Estimated by a model fitted to DFT

cubic InAs(110) covered by monoclinic ScTaO4(110)
functional: surrogate r²SCAN+rVV10
work per unit area to separate the interface into two free surfaces: 0.5 J/m²

orthorhombic RuB2(110) covered by cubic YSe(100)
functional: surrogate r²SCAN+rVV10
work per unit area to separate the interface into two free surfaces: 1.99 J/m²

Fm-3m TaN(100) on I-42d CdSnP2(101)
functional: surrogate r²SCAN+rVV10
remark: this method failed a lab check: work of separation
work per unit area to separate the interface into two free surfaces: 1.28 J/m²

chalcopyrite MgGeP2(101) covered by tetragonal CuGaSe2(101)
functional: surrogate r²SCAN+rVV10
work per unit area to separate the interface into two free surfaces: 0.9 J/m²

cubic CoSi(111) covered by orthorhombic CuTe(001)
functional: surrogate r²SCAN+rVV10
work per unit area to separate the interface into two free surfaces: 1.39 J/m²

hexagonal Ru(0001) covered by hexagonal NbSi2(10-11)
functional: surrogate r²SCAN+rVV10
work per unit area to separate the interface into two free surfaces: 4.76 J/m²

antiperovskite Sr3BiN(110) covered by orthorhombic ZrSi(010)
functional: surrogate r²SCAN+rVV10
remark: this method failed a lab check: work of separation
work per unit area to separate the interface into two free surfaces: 0.85 J/m²

rhombohedral NaRhO2(10-14) covered by cubic TiN(100)
functional: surrogate r²SCAN+rVV10
remark: this method failed a lab check: work of separation
work per unit area to separate the interface into two free surfaces: 2.99 J/m²

Pm-3m SrMg(111) on I4/mmm Ba3In2O6(001)
functional: surrogate r²SCAN+rVV10
remark: this method failed a lab check: work of separation
work per unit area to separate the interface into two free surfaces: 1.43 J/m²

Fm-3m Pd(111) on R-3m KSmS2(0001)
functional: surrogate r²SCAN+rVV10
remark: this method failed a lab check: work of separation
work per unit area to separate the interface into two free surfaces: 0.46 J/m²

tetragonal SrMoO4(112) covered by tetragonal BaWO4(112)
functional: surrogate r²SCAN+rVV10
work per unit area to separate the interface into two free surfaces: 1.3 J/m²

hexagonal WN(10-10) covered by orthorhombic CrB(111)
functional: surrogate r²SCAN+rVV10
work per unit area to separate the interface into two free surfaces: 2.33 J/m²

bcc Ta(100) covered by hexagonal NiSb(0001)
functional: surrogate r²SCAN+rVV10
work per unit area to separate the interface into two free surfaces: 4.98 J/m²

tetragonal MnAl(201) covered by cubic Ca(110)
functional: surrogate r²SCAN+rVV10
work per unit area to separate the interface into two free surfaces: 1.95 J/m²

tetragonal TaO2(100) covered by monoclinic MoO2(010)
functional: surrogate r²SCAN+rVV10
work per unit area to separate the interface into two free surfaces: 3.19 J/m²

Pm-3m TiRe(110) on I4/mmm MoSi2(101)
functional: surrogate r²SCAN+rVV10
work per unit area to separate the interface into two free surfaces: 4.92 J/m²

Ni(001)/LaScO3(010)
functional: surrogate r²SCAN+rVV10
remark: this method failed a lab check: a work of adhesion's change between two substrates
reversible work per unit area to separate the interface into two free surfaces: 1.69 J/m²

zinc-blende ZnTe(110) covered by cubic LaZn(110)
functional: surrogate r²SCAN+rVV10
remark: this method failed a lab check: work of separation
work per unit area to separate the interface into two free surfaces: 1.34 J/m²

Cu(001)/B-terminated AlB2(0001)
functional: surrogate r²SCAN+rVV10
remark: this method has passed no lab check, and failed one on pairs that react
reversible work per unit area to separate the interface into two free surfaces: 3.28 J/m²

orthorhombic CaAg(010) covered by tetragonal Nb5Ge3(211)
functional: surrogate r²SCAN+rVV10
work per unit area to separate the interface into two free surfaces: 1.84 J/m²

Pnma LaScO3(100) on P4/nmm CaHBr(001)
functional: surrogate r²SCAN+rVV10
work per unit area to separate the interface into two free surfaces: 0.3 J/m²

I4/mcm AgAuF4(110) on Pnma La2TiO5(001)
functional: surrogate r²SCAN+rVV10
work per unit area to separate the interface into two free surfaces: 1.27 J/m²

fcc Pt(111) covered by monoclinic NbSb2(10-1)
functional: surrogate r²SCAN+rVV10
work per unit area to separate the interface into two free surfaces: 2.54 J/m²

tetragonal Ca4As2O(101) covered by hexagonal PbI2(0001)
functional: surrogate r²SCAN+rVV10
work per unit area to separate the interface into two free surfaces: 0.39 J/m²